Estimates, from a fitted model

Columns: ML-estimated Young modulus [GPa]; ML-estimated volume per atom V₀ [Å³]; ML-estimated incompressibility [GPa]; ML-estimated Debye temperature [K]
Ti0.95Zr0.05C0.33N0.58: 456 10.1 270 877
Sc3AlCN: 248 14.7 130 650
GeBMo: 363 12.1 210 575
Al2La0.25Yb0.75Si2: 101 21 74 360
NaGa3.99Al0.01: 52 20 47 260
Mn2GaB2: 226 9.6 130 564
HoH1.18O0.82: 154 11.9 110 380
CaCu3Si4O12 [Im-3]: 286 9.3 210 770
La0.05Ti0.95C0.9: 411 11.1 230 860
Ti7Nb3Sc7Bi3: 105 21 80 280
Fe3.5Ge0.5N0.95: 197 10.8 170 409
Sc1.12Yb0.88Si2O7: 201 12.0 160 569
Hf0.54Nb0.38V0.068CF0.012 [Fm-3m, No. 225]: 456 11.7 260 605
Zr2SiSn: 174 20 120 374
PbAu: 52 24 65 124
Zn0.0776Mg0.8924Ga1.98O4: 236 10.2 190 614
PtZn3: 110 14.5 130 267
SiC1.017Ga0.0135Sn0.0015: 422 10.4 210 1078
Re0.24Sn0.76 [Im-3m, No. 229]: 135 22 100 248
Si0.01Ge0.99O1.017Sn0.015 [P63mc, No. 186]: 61 16.4 37 328
Mo0.4Mn2.6: 193 12.9 130 420
Hf2Co: 100 18.0 110 210
MnCr2C: 315 10.0 200 602
Er2S3O9: 45.2 14.8 31 278